| Formula | Symmetry | Case | Theory | Ionization energy [eV] |
|---|---|---|---|---|
| Cs2FeSnS4 | I-42m | (101) surface, from the bulk band edges | ML-DFT-r2SCAN | 3.70 |
| Ca5Sb2Se2 | Cmce | (001) surface, from the bulk band edges | ML-r²SCAN+rVV10 | 3.08 |